Estimates, from a fitted model

Columns: ML-estimated optical dielectric constant; ML-estimated Young's modulus [GPa]; ML-estimated band gap energy [eV]; ML-estimated average atomic volume [Å³]
Fe₀.₉₉Zn₀.₀₁F₃ is 2.6 68 4.20 13.00
Sn₂Sb₂Te₄Se (#166) is 39 47.7 0.51 30.9
CaLaFeO₄ is 4.8 167 2.48 13.04
Al₀.₆₄In₀.₃₆N (#186) is 4.8 241 3.34 12.05
Ba₄Hf₃P₄O₂₀ is 3.1 115 6.02 14.45
AlI₂.₄F₀.₆ (#14) is 3.5 12.0 4.19 37.4
Ba₂Sc₁₂Mn₂O₂₂ is 4.2 197 4.04 12.33
SrCu₂Cl₂O₂ is 4.1 60 1.78 17.68